At the ML-r2SCAN level, amorphous Ni43Hf42Ba15 oxynitride with 27% N (remark: a learned potential made the glass) shows a static dielectric constant of 17. According to ML-r2SCAN, a-(SiO2)0.876(Sc2O3)0.067(Y2O3)0.056 (remark: a learned potential made the glass) has a static dielectric constant of 5.9. According to ML-r2SCAN, a-(Ta2O5)0.54(Al2O3)0.46 (remark: a learned potential made the glass) has a static dielectric constant of 13. At the ML-r2SCAN level, amorphous Si14As23Se63 (remark: a learned potential made the glass) shows a static dielectric constant of 8. At the ML-r2SCAN level, a-(SiO2)0.913(Al2O3)0.054(Y2O3)0.033 (remark: a learned potential made the glass) shows a static dielectric constant of 4.6. According to ML-r2SCAN, amorphous Sn38Si29Hf18Zr15 oxide (remark: a learned potential made the glass) has a static dielectric constant of 12. At the ML-r2SCAN level, amorphous Y55Co15Hf15Si15 oxide (remark: a learned potential made the glass) shows a static dielectric constant of 16. According to ML-r2SCAN, amorphous Zn48Zr40Ga12 oxide (remark: a learned potential made the glass) has a static dielectric constant of 18.